Output of a DFT surrogate for possibly hypothetical materials.

crystal & method & remark & result \\
\hline
Si$_{0.77}$Sr$_{0.23}$O$_{1.098}$N$_{0.448}$ glass & ML-r²SCAN & a learned potential made the glass & estimated bandgap with tail states 3.45 eV \\
78.8SiO$_2$–13.9Ta$_2$O$_5$–7.3Y$_2$O$_3$ glass (mol%) & ML-r²SCAN & a learned potential made the glass & estimated bandgap with tail states 4.06 eV \\
Ga$_{17}$Se$_{83}$ glass & ML-r²SCAN+D3 & a learned potential made the glass & estimated band gap (tail states excluded) 1.31 eV \\
59.2SiO$_2$–25.4Al$_2$O$_3$–15.5Sc$_2$O$_3$ glass (mol%) & ML-HSE06 & a learned potential made the glass & estimated bandgap with tail states 5.59 eV \\
32.8Y$_2$O$_3$–47.3SiO$_2$–19.8Sc$_2$O$_3$ glass (mol%) & ML-r²SCAN & a learned potential made the glass & estimated bandgap with tail states 4.42 eV \\
amorphous Al33Sc30La24Mg13 oxide & ML-HSE06 & a learned potential made the glass & estimated bandgap with tail states 5.16 eV \\
Sb$_{59}$Ga$_{41}$ glass & ML-HSE06 & a learned potential made the glass & estimated band gap (tail states excluded) 1.43 eV \\
amorphous As83Y17 oxynitride with 38% N & ML-r²SCAN & a learned potential made the glass & estimated bandgap with tail states 2.56 eV \\
amorphous Al59Y23Si18 oxide & ML-HSE06 & a learned potential made the glass & estimated bandgap with tail states 5.45 eV \\
Te$_{25}$Si$_{75}$ glass & ML-r²SCAN+D3 & a learned potential made the glass & estimated band gap (tail states excluded) 1.43 eV \\
Ge$_{32}$Si$_7$S$_{34}$Se$_{27}$ glass & ML-HSE06 & a learned potential made the glass & estimated band gap (tail states excluded) 2.49 eV \\
amorphous Ge19Si20As9Se52 & ML-HSE06 & a learned potential made the glass & estimated band gap (tail states excluded) 2.22 eV \\
74.2SiO$_2$–17.6La$_2$O$_3$–8.2Y$_2$O$_3$ glass (mol%) & ML-r²SCAN & a learned potential made the glass & estimated bandgap with tail states 4.58 eV \\
amorphous As41Ga11Se20S28 & ML-HSE06 & a learned potential made the glass & estimated band gap (tail states excluded) 2.09 eV \\
Ge$_{27}$Ga$_{29}$Te$_{33}$Se$_{11}$ glass & ML-r²SCAN+D3 & a learned potential made the glass & estimated band gap (tail states excluded) 1.35 eV \\
amorphous Sb25Si10Se65 & ML-HSE06 & a learned potential made the glass & estimated band gap (tail states excluded) 2.10 eV \\
amorphous La51Sb36Y8Ti5 oxide & ML-HSE06 & a learned potential made the glass & estimated bandgap with tail states 4.45 eV \\
Si$_{0.59}$Sc$_{0.41}$O$_{0.916}$N$_{0.586}$ glass & ML-HSE06 & a learned potential made the glass & estimated bandgap with tail states 4.13 eV \\
Si$_{0.75}$Sr$_{0.25}$O$_{1.026}$N$_{0.483}$ glass & ML-r²SCAN & a learned potential made the glass & estimated bandgap with tail states 3.40 eV \\
Si$_{0.56}$Al$_{0.44}$O$_{1.208}$N$_{0.381}$ glass & ML-r²SCAN & a learned potential made the glass & estimated bandgap with tail states 3.69 eV \\
62.6Sc$_2$O$_3$–37.4SiO$_2$ glass (mol%) & ML-HSE06 & a learned potential made the glass & estimated bandgap with tail states 5.32 eV \\
88.3SiO$_2$–11.7Y$_2$O$_3$ glass (mol%) & ML-HSE06 & a learned potential made the glass & estimated bandgap with tail states 5.94 eV \\
Ge$_{57}$Ga$_4$Se$_{26}$Te$_{13}$ glass & ML-HSE06 & a learned potential made the glass & estimated band gap (tail states excluded) 1.50 eV \\
P$_{12}$Sb$_{11}$Si$_8$Se$_{54}$Te$_{15}$ glass & ML-r²SCAN+D3 & a learned potential made the glass & estimated band gap (tail states excluded) 1.44 eV \\